Sc4IrPt2 in R-3m | ML-r2SCAN | resistivity times mean free path along best axis: 19.1 ×10⁻¹⁶ Ω m²
WCu3 in P63/mmc | ML-r2SCAN | Young's modulus: 202 GPa